Properties predicted by machine learning for real and hypothetical materials (not calculations)

Task: estimate the ML-r²SCAN shifted to the HSE06 gap result for CrGe2La6S14 (#1).
Answer: optical anisotropy Δn in the long-wavelength limit 0.037

Task: estimate the ML-r²SCAN+rVV10 shifted to the HSE06 gap result for C8H8Cu2F4 (#14).
Answer: optical anisotropy Δn in the long-wavelength limit 0.180

Task: estimate the ML-r²SCAN+rVV10 shifted to the HSE06 gap result for CaCd2Li2Te4 (#12).
Answer: optical anisotropy Δn in the long-wavelength limit 0.053

Task: estimate the ML-r²SCAN shifted to the HSE06 gap result for CaMgO8S2 (#12).
Answer: optical anisotropy Δn in the long-wavelength limit 0.029

Q: What does ML-r²SCAN shifted to the HSE06 gap give for H9RaRe (#194)?
A: The optical anisotropy Δn in the long-wavelength limit is 0.035.

Q: What does ML-r²SCAN+rVV10 shifted to the HSE06 gap give for K2ScInI6 (I4/mmm)?
A: The optical anisotropy Δn in the long-wavelength limit is 0.070.

Task: estimate the ML-r²SCAN shifted to the HSE06 gap result for NaO3 (#140).
Answer: optical anisotropy Δn in the long-wavelength limit 0.41

Q: What does ML-r²SCAN+rVV10 shifted to the HSE06 gap give for K3NaSe8Sn3 (#125)?
A: The optical anisotropy Δn in the long-wavelength limit is 0.172.

Q: What does ML-r²SCAN+rVV10 shifted to the HSE06 gap give for C7H5Br2S2Re (P21/m)?
A: The optical anisotropy Δn in the long-wavelength limit is 0.266.

Task: estimate the ML-r²SCAN shifted to the HSE06 gap result for Li2O8Te2U (#2).
Answer: optical anisotropy Δn in the long-wavelength limit 0.144

Q: What does ML-r²SCAN+rVV10 shifted to the HSE06 gap give for H12O4P10W (#44)?
A: The optical anisotropy Δn in the long-wavelength limit is 0.120.

Q: What does ML-r²SCAN shifted to the HSE06 gap give for La2Y2Sc2TaSbO14 (P-1)?
A: The optical anisotropy Δn in the long-wavelength limit is 0.032.

Task: estimate the ML-r²SCAN shifted to the HSE06 gap result for BiF6Ga (#2).
Answer: optical anisotropy Δn in the long-wavelength limit 0.0132

Q: What does ML-r²SCAN+rVV10 shifted to the HSE06 gap give for Rb4S4Zr (#137)?
A: The optical anisotropy Δn in the long-wavelength limit is 0.0077.

Task: estimate the ML-r²SCAN shifted to the HSE06 gap result for Al2CaH8 (#12).
Answer: optical anisotropy Δn in the long-wavelength limit 0.048

Task: estimate the ML-r²SCAN+rVV10 shifted to the HSE06 gap result for Cl6LaRh (#5).
Answer: optical anisotropy Δn in the long-wavelength limit 0.073

Task: estimate the ML-r²SCAN shifted to the HSE06 gap result for Na3Bi2US6 (C2/m).
Answer: optical anisotropy Δn in the long-wavelength limit 0.228

Task: estimate the ML-r²SCAN shifted to the HSE06 gap result for Ca2YTaO6 (P4mm).
Answer: optical anisotropy Δn in the long-wavelength limit 0.0250

Q: What does ML-r²SCAN shifted to the HSE06 gap give for Al3C3Y (#194)?
A: The optical anisotropy Δn in the long-wavelength limit is 0.134.

Q: What does ML-r²SCAN+U shifted to the HSE06 gap give for BiF6LaMnSn (#1)?
A: The optical anisotropy Δn in the long-wavelength limit is 0.161.

Q: What does ML-r²SCAN shifted to the HSE06 gap + SOC give for Cd3S9Y2Zn3 (#1)?
A: The optical anisotropy Δn in the long-wavelength limit is 0.043.

Task: estimate the ML-r²SCAN shifted to the HSE06 gap result for LiBeAs (P21/m).
Answer: optical anisotropy Δn in the long-wavelength limit 0.151

Task: estimate the ML-r²SCAN+rVV10 shifted to the HSE06 gap result for B11H12O2Se2 (#4).
Answer: optical anisotropy Δn in the long-wavelength limit 0.096

Task: estimate the ML-r²SCAN+rVV10 shifted to the HSE06 gap result for Ge9H13N5O5 (P21).
Answer: optical anisotropy Δn in the long-wavelength limit 0.041